Calculated results with some random noise added

θ-Al2O3 in C2/m, interstitial hydrogen beside a missing aluminum atom | approximate HSE06 | binding energy associated with v_Al(-2) + H_i(+1) → v_Al–H_i(-1): 2.37 eV
HfZrO4 in Pc, C on the O sublattice in the first coordination shell of W substituting for Hf, an ordered alloy | approximate HSE06 (remark: the host may rearrange around C_O(+4)) | binding energy evaluated at mid-gap: 1.75 eV
β-Ga2O3, N_O-Ti_Ga pair | approximate HSE06 | binding energy (positive if they attract) (N_O(-1) + Ti_Ga(+1) → N_O–Ti_Ga(0)): 0.74 eV
monoclinic HfO2, F_O-La_Hf pair | approximate HSE06 | location of ε(0/-2) above the valence band edge: 6 eV
c-BN, magnesium atom occupying a boron site beside a carbon atom occupying a nitrogen site | approximate HSE06 | ε(+1/0) − E_V: 0.25 eV
Si-I, Se atom occupying a Si site next to an extra, interstitial N atom | approximate HSE06 | energy released by the reaction Se_Si(+1) + N_i(0) → Se_Si–N_i(+1): 1.49 eV
wurtzite GaN, complex of B at a Ga site and Fe substituting for Ga | approximate HSE06 | binding energy (positive if they attract) (B_Ga(0) + Fe_Ga(-1) → B_Ga–Fe_Ga(-1)): 0.7 eV
alpha-quartz SiO2 in P3221, substitutional Al on the Si site next to the Hf-on-Si substitution | approximate HSE06 | reaction energy gain for Al_Si(0) + Hf_Si(0) → Al_Si–Hf_Si(0): -0.22 eV
hafnon (HfSiO4), single La atom replacing Hf paired with substitutional F on the O site at nearest-neighbour distance | approximate HSE06 | binding energy (positive if they attract) (between neutral defects): 6.14 eV
zinc-blende GaAs, Ta interstitial, q = +2, unpaired electrons: 3 | approximate r2SCAN (remark: If the spin changes on the way, to 1 unpaired electrons, the barrier in r2SCAN could be as low as 1.73 eV) | migration barrier (in all three dimensions): 1.96 eV